YOF (0001)/GaP (110) stack / ML-r2SCAN+rVV10 with HSE06 band edges / band offset VBM(film) − VBM(substrate): -2.9 eV
cubic CdSe (110)/CuInSe2 (110) stack / ML-r2SCAN+rVV10 with HSE06 band edges / band offset VBM(film) − VBM(substrate): -0.6 eV